Estimated by a model fitted to DFT

1. P-3m1 BaMg2Bi2(10-11) on I4/mmm Ba2PbO4(112): ML-predicted r²SCAN+rVV10 ideal work of separation (W_sep) 1.31 J/m^2